These calculated values have been blurred a little, so none is exact

At the approximate HSE06 level, the Ga_Si-C_i pair in 4H-SiC (P63mc) shows a 0/-1 transition level relative to the CBM (downward) of 1.53 eV.